{"compound": "tetragonal LaMgPdGe₂ (lanthanum magnesium palladium germanide)", "space_group": "I4̄m2, no. 119", "method": "ML-r2SCAN", "T_lum (film thickness 10 nm) [%]": 28.8}